Surrogate-model predictions

When tetragonal Zr₃Te(100)/tetragonal Cu₂ZnGeSe₄(001) is calculated with ML-estimated r2SCAN+rVV10 (remark: this method failed a lab check: work of separation), the ideal work of separation (W_sep) is 2.01 J m⁻². We ran ML-estimated r2SCAN+rVV10 on P-3m1 Ba5Nb4O15(0001) on R-3m Ba3As2O8(0001) and found that its ideal work of separation (W_sep) is 1.52 J m⁻².